Machine-learning estimates, not calculations

Within ML-predicted r2SCAN+rVV10, P6$_3$/mmc Tc (10$\bar{1}$1) on I4/mcm CoSn$_2$ (110) is found to have an interface separation energy of 3.5 J m-2.
I4/mcm Ba$_3$TiS$_5$ (001) on Fm$\bar{3}$m PbS (100) was studied in ML-predicted r2SCAN+rVV10, where its interface separation energy equals 0.64 J m-2.
Pd(111) on Li2O(110) (antifluorite structure) was studied in ML-predicted r2SCAN+rVV10 (remark: this method failed a lab check: a work of adhesion's change between two substrates), where its work of interfacial separation per unit area equals 1.39 J m-2.
P$\bar{3}$m1 HfTe$_2$ (0001) on Pnma ZrPtGe (001) was studied in ML-predicted r2SCAN+rVV10, where its interface separation energy equals 1.1 J m-2.
Im-3m Fe(110) on I4/mcm SrS2(100) was studied in ML-predicted r2SCAN+rVV10 (remark: this method failed a lab check: work of separation), where its interface separation energy equals 2.06 J m-2.
P4/mmm CuAu(101) on P42/mnm MoO2(100) was studied in ML-predicted r2SCAN+rVV10, where its interface separation energy equals 0.87 J m-2.
Im$\bar{3}$m Li (110) on C2/c Cu$_6$Sn$_5$ (001) was studied in ML-predicted r2SCAN+rVV10, where its interface separation energy equals 1.99 J m-2.
Pm$\bar{3}$n Nb$_3$Te (100) on C2/m Ni$_3$Sn$_4$ (100) was studied in ML-predicted r2SCAN+rVV10, where its interface separation energy equals 3.56 J m-2.